Predictions of a model fitted to DFT for real and hypothetical materials.

ML-r²SCAN predicts that a (112) slab of tetragonal TaPd$_{2}$Ir (I4/mmm) has a specific surface energy of 2.13 J/m².

ML-r²SCAN predicts that orthorhombic ordered LiGe$_{0.5}$Si$_{0.5}$S$_{2}$ (Pmn2$_{1}$) has an average electron effective mass of 0.56 m_0.

ML-r²SCAN predicts that rhombohedral SrGa$_{2}$As$_{2}$O$_{7}$ (R32) has an average electron effective mass of 1.60 m_0.

ML-r²SCAN predicts that orthorhombic Cu$_{4}$ZnFeGe$_{2}$Se$_{8}$ (Amm2) (remark: without LO-TO splitting) has a maximum zone-center phonon frequency (no LO-TO splitting) of 272 1/cm.

ML-r2SCAN+rVV10 predicts that the Sn_Be–Be_Sn double antisite in monoclinic ordered BeSnAs$_{1.5}$P$_{0.5}$ (C2) (charge: 0) has a total energy change on exchanging the positions of two nearby atoms of 1.17 eV.

ML-r2SCAN with HSE06 band edges predicts that O vacancy in YLuO2Se (Cmc21) (remark: further charges may be stable) has a (0/-1) level relative to the valence band maximum of 3.25 eV.

ML-RPBE gives a (123) slab of orthorhombic Pd$_{8}$AlSb$_{2}$ (Immm) an energy of nitrogen adsorption with the revised Perdew–Burke–Ernzerhof (RPBE) functional of 1.16 eV.

ML-HSE gives a substitutional fluorine impurity at the selenium site in orthorhombic BaAg$_{2}$GeSe$_{4}$ (I222) (remark: further charges may be stable) a (+1/0) level relative to the valence band maximum of 0.23 eV.

ML-r2SCAN+rVV10 with HSE06 band edges predicts that the potassium tetrachloropalladate(II) (111)/gallium arsenide (110) heterointerface has a valence-band edge of K$_{2}$PdCl$_{4}$ above that of GaAs of -2.35 eV.

ML-r²SCAN predicts that Nb$_{3}$Sb deposited on zinc oxide (10-10) has an interface energy of 0.24 J/m².

ML-r2SCAN+rVV10 predicts that bilayer VGa4O4F(H2O)2 (remark: this method failed a lab check) has a work of separation W$_{sep}$ of 0.574 J/m².

an ML model of a dielectric-dependent hybrid + SOC gives La0.5Bi0.5Sc0.5In0.5O3/CaHfO3 on PrScO3(001) (remark: this method failed a lab check) a valence-band edge of La$_{0.5}$Bi$_{0.5}$Sc$_{0.5}$In$_{0.5}$O$_{3}$ above that of CaHfO$_{3}$ of 1.09 eV.